Estimates, from a fitted model

# ML-estimated bulk modulus [gigapascals]; ML-estimated enthalpy of formation from the elements [eV/atom]; ML-estimated Young modulus [GPa]; ML-estimated Debye temperature [K]
As0.1Pd0.9: 176 -0.16 121 250
NiGe₂P₃ [F-43m]: 98 -0.23 124 420
TiNbAlN: 187 -1.07 296 600
OsC₂: 379 0.23 491 610
Sr₃Cr₂(SiO₄)₃: 146 -3.13 202 610
TiSbPt: 136 -0.75 131 260
Sr(HO)2: 31.8 -2.01 48.4 340
KBaP [P4/nmm]: 26.4 -0.88 31.7 200
CeTe₄Si: 32.1 -0.83 41.2 170
Ti₂V₄PbO₁₅: 76 -2.51 96 400
Zr₉Co₂N₁₄: 209 -1.52 281 540
Bi₂S₀.₂Te₁.₅₅Se₁.₁₉: 40.6 -0.23 48.8 170
NaCdCl₃: 24.0 -1.65 26.7 200
PrSn2: 57 -0.73 81 220
ErCu₃B [P4mm]: 124 -0.27 138 320
K₃Ho₂Si₄C₇N₁₅: 59 -0.75 72 400
SiPbS₃: 31.1 -0.73 43.0 210
KRu₄S₆: 75 -0.65 84 280
Ca0.15Fe2.85GeTe2: 46.1 -0.22 66 230
RhH₂O₃: 99 -0.92 110 440
SrCd₂S₃: 56 -1.32 65 250
Ni₀.₉₇Cu₀.₀₃ [Fm-3m]: 185 -0.01 214 470
Sn₀.₈₅Si₀.₁₅Te [Fm-3m]: 36.9 -0.27 56 190
Mg₂W₃C₀.₄₈N₀.₅₂: 191 -0.09 231 330